Predictions of a model fitted to DFT for known or invented materials (not simulated directly)

crystal & functional & free energy of segregation to grain boundaries [eV] \\
\hline
Sb in Ni at 500 K & ML-r²SCAN & -0.8 \\
Y in Cu at 400 K & ML-r²SCAN & -1.5 \\
chlorine in aluminum at 400 K & ML-r²SCAN & -1.4 \\
mercury in tungsten at 550 K & ML-r²SCAN & -1.8 \\
Mg in an hcp Co matrix (T = 700 K) & ML-r²SCAN & -0.5 \\
titanium in tantalum at 550 K & ML-r²SCAN & -0.4 \\
S in Ru at 700 K & ML-r²SCAN & -1.6 \\
Ir in Al at 800 K & ML-r²SCAN & -0.6 \\